Estimated by a model fitted to DFT

Within surrogate r2SCAN+rVV10, a W₂B (001)/Hf₅Te₄ (110) junction is found to have a work of separation of 2.41 J/m².
Within surrogate r2SCAN+rVV10, a MgAu (100)/CaF₂ (111) junction (remark: this method failed a lab check: work of separation) is found to have a work of separation of 0.75 J/m².
Fd-3m Ge(110) on Fdd2 Ba3P4(100) was studied in surrogate r2SCAN+rVV10, where its work of separation equals 1.25 J/m².
Within surrogate r2SCAN+rVV10, a Xe (111)/BiO₂ (100) junction is found to have a work of separation of 0.14 J/m².
Within surrogate r2SCAN+rVV10, a Pt₂Si₃ (0001)/SbI₃ (0001) junction (remark: this method failed a lab check: work of separation) is found to have a work of separation of 0.36 J/m².
Within surrogate r2SCAN+rVV10, a ScRh₃ (111)/CoSn₂ (100) junction is found to have a work of separation of 2.66 J/m².
Within surrogate r2SCAN+rVV10, Sc (0001) on a TaN-terminated TaN (101̄1) (tungsten carbide structure) substrate (remark: this method has passed no lab check, and failed one on pairs that react) is found to have a work of separation of 4.17 J/m².
Within surrogate r2SCAN+rVV10, a Re (0001)/LaZn₅ (0001) junction is found to have a work of separation of 3.88 J/m².
Be (0001) on a ZnO (112̄0) (wurtzite structure) substrate was studied in surrogate r2SCAN+rVV10 (remark: this method failed a lab check: a work of adhesion's change between two substrates), where its work of separation equals 1.82 J/m².
Within surrogate r2SCAN+rVV10, a HfC (100)/Li₂O (111) junction (remark: this method failed a lab check: work of separation) is found to have a work of separation of 0.64 J/m².
a Bi (011̄2)/CaWO₄ (101) junction was studied in surrogate r2SCAN+rVV10 (remark: this method failed a lab check: work of separation), where its work of separation equals 0.31 J/m².
Within surrogate r2SCAN+rVV10, an Au (110)/NbSi₂ (101̄0) junction is found to have a work of separation of 2.83 J/m².
a Ba₃P₄ (100)/tetragonal PbTiO₃ (100) junction was studied in surrogate r2SCAN+rVV10, where its work of separation equals 0.89 J/m².
Within surrogate r2SCAN+rVV10, a Zn (101̄0)/Ca₂Si (001) junction (remark: this method failed a lab check: work of separation) is found to have a work of separation of 1.42 J/m².
Within surrogate r2SCAN+rVV10, a FeNi₃ (100)/cubic C (100) junction (remark: this method failed a lab check: work of separation) is found to have a work of separation of 6.97 J/m².
Within surrogate r2SCAN+rVV10, Pm-3m FeNi3(111) on Pm-3m CuAu3(111) is found to have a work of separation of 3.21 J/m².
a ZrB₂ (101̄1)/HfRu (100) junction was studied in surrogate r2SCAN+rVV10, where its work of separation equals 4.52 J/m².
a Ni₃Si (100)/SrS (100) junction was studied in surrogate r2SCAN+rVV10 (remark: this method failed a lab check: work of separation), where its work of separation equals 1.43 J/m².
a ThO₂ (110)/KDyS₂ (101̄4) junction was studied in surrogate r2SCAN+rVV10, where its work of separation equals 1.15 J/m².
a Pt₂Si (100)/Au (110) junction was studied in surrogate r2SCAN+rVV10, where its work of separation equals 2.9 J/m².
Within surrogate r2SCAN+rVV10, a TaSb₂ (101̄)/YIr₂ (100) junction is found to have a work of separation of 2.33 J/m².
Within surrogate r2SCAN+rVV10, a TiRe (100)/PtGeSe (010) junction (remark: this method failed a lab check: work of separation) is found to have a work of separation of 2.95 J/m².
an Ac (111)/CrSBr (001) junction was studied in surrogate r2SCAN+rVV10 (remark: this method failed a lab check: work of separation), where its work of separation equals 0.58 J/m².
Within surrogate r2SCAN+rVV10, a Hf₃Te₂ (001)/Sb₂Te (0001) junction is found to have a work of separation of 0.33 J/m².
Ag (001) on a WB (112) (α-MoB structure) substrate was studied in surrogate r2SCAN+rVV10 (remark: this method has passed no lab check, and failed one on pairs that react), where its work of separation equals 2.3 J/m².
a RbI (100)/ScTaO₄ (110) junction was studied in surrogate r2SCAN+rVV10, where its work of separation equals 0.34 J/m².
a TiB₂ (101̄2)/LaSn₃ (100) junction was studied in surrogate r2SCAN+rVV10, where its work of separation equals 2.47 J/m².
I4/mcm Ta2B(101) on P63/mmc C(0001) was studied in surrogate r2SCAN+rVV10, where its work of separation equals 1.29 J/m².
Within surrogate r2SCAN+rVV10, P4/mmm TaRu(101) on P63/mmc Co(10-11) is found to have a work of separation of 4.91 J/m².
Within surrogate r2SCAN+rVV10, Sc(0001) on LaAlO3(11−20) (rhombohedral perovskite structure) (remark: this method failed a lab check: a work of adhesion's change between two substrates) is found to have a work of separation of 2.49 J/m².
a Ge₂As₂Te₅ (0001)/Cs₂PtCl₆ (111) junction was studied in surrogate r2SCAN+rVV10, where its work of separation equals 0.24 J/m².
Within surrogate r2SCAN+rVV10, Be (0001) on a Si-terminated V₃Si (111) (A15 structure) substrate (remark: this method has passed no lab check, and failed one on pairs that react) is found to have a work of separation of 3.32 J/m².